Surrogate-model predictions

Within ML-r2SCAN+rVV10, a tetragonal MoSi2 (110)/hexagonal Nb2AlC (0001) stack is found to have an interface separation energy of 4.96 J m⁻². Pm-3m YZn(110) on Pm-3n Mo3Si(100) was studied in ML-r2SCAN+rVV10, where its interface separation energy equals 3.23 J m⁻². Pm-3m ZrRh3(100) on Fddd RuGa2(001) was studied in ML-r2SCAN+rVV10 (remark: this method failed a lab check: work of separation), where its interface separation energy equals 4.1 J m⁻². Ru(0001) on YF3(111) (β-YF3 structure) was studied in ML-r2SCAN+rVV10 (remark: this method failed a lab check: a work of adhesion's change between two substrates), where its work of interfacial separation per unit area equals 0.71 J m⁻². a trigonal Ti3O (10-11)/tetragonal Sr2ZnN2 (110) stack was studied in ML-r2SCAN+rVV10 (remark: this method failed a lab check: work of separation), where its interface separation energy equals 2.52 J m⁻². Within ML-r2SCAN+rVV10, an InSe (0001) (P-6m2)/orthorhombic Ag2BaSnS4 (010) stack is found to have an interface separation energy of 0.22 J m⁻². Fd-3m Ge(110) on R-3c RhF3(10-14) was studied in ML-r2SCAN+rVV10, where its interface separation energy equals 2.56 J m⁻². Within ML-r2SCAN+rVV10, the InTaO4 (−111)–Al (001) interface (remark: this method failed a lab check: a work of adhesion's change between two substrates) is found to have a work of interfacial separation per unit area of 1.53 J m⁻². a δ-Ni2Si (100)/tetragonal CuBSe2 (110) stack was studied in ML-r2SCAN+rVV10 (remark: this method failed a lab check: work of separation), where its interface separation energy equals 1.47 J m⁻². Within ML-r2SCAN+rVV10, a tetragonal Ba2ZrO4 (001)/hexagonal K3As (0001) stack is found to have an interface separation energy of 0.4 J m⁻². an orthorhombic SrSnO3 (010)/P-AuBr (001) stack was studied in ML-r2SCAN+rVV10, where its interface separation energy equals 0.37 J m⁻². Pnma IrGe(011) on Pm-3m MgAu(100) was studied in ML-r2SCAN+rVV10, where its interface separation energy equals 2.5 J m⁻². Within ML-r2SCAN+rVV10, the Si2N2O (010)–Tl (0001) interface (remark: this method failed its lab check) is found to have a work of interfacial separation per unit area of 0.76 J m⁻². Within ML-r2SCAN+rVV10, the CaWO4 (001)–V (110) interface (remark: this method failed a lab check: a work of adhesion's change between two substrates) is found to have a work of interfacial separation per unit area of 2.21 J m⁻². Within ML-r2SCAN+rVV10, a tetragonal Ba2Nb5O9 (001)/monoclinic Al2O3 (100) stack (remark: this method failed a lab check: work of separation) is found to have an interface separation energy of 1.49 J m⁻². Within ML-r2SCAN+rVV10, the V-terminated SrVO3 (001)–Cu (001) interface (remark: this method has passed no lab check, and failed one on pairs that react) is found to have a work of interfacial separation per unit area of 1.39 J m⁻². a B2 YAg (100)/trigonal Te (10-10) stack was studied in ML-r2SCAN+rVV10 (remark: this method failed a lab check: work of separation), where its interface separation energy equals 3.21 J m⁻². Within ML-r2SCAN+rVV10, an antiperovskite Ti3InN (100)/half-Heusler DyNiSb (100) stack (remark: this method failed a lab check: work of separation) is found to have an interface separation energy of 2.63 J m⁻². Within ML-r2SCAN+rVV10, Pm-3m TiTc(111) on P6/mmm YCu5(0001) is found to have an interface separation energy of 3.47 J m⁻². P-31m Li2ZrF6(10-10) on Fm-3m LuN(100) was studied in ML-r2SCAN+rVV10, where its interface separation energy equals 0.94 J m⁻². Within ML-r2SCAN+rVV10, a monoclinic Pt3Si (110)/cubic MgAg (111) stack is found to have an interface separation energy of 2.96 J m⁻². a rhombohedral HgIn (10-14)/hexagonal Ru (0001) stack was studied in ML-r2SCAN+rVV10, where its interface separation energy equals 2.59 J m⁻². the C49-type TiSi2 (001)–Na (110) interface was studied in ML-r2SCAN+rVV10 (remark: this method has passed no lab check, and failed one on pairs that react), where its work of interfacial separation per unit area equals 1.03 J m⁻². the LaB6 (111)–Cd (0001) interface was studied in ML-r2SCAN+rVV10 (remark: this method has passed no lab check, and failed one on pairs that react), where its work of interfacial separation per unit area equals 0.94 J m⁻².